ML-r2SCAN+rVV10 with HSE06 band edges predicts that Ti3Al(0001) on top of YVO4(100) (remark: this method failed a lab check) has an electron barrier of 0.37 eV.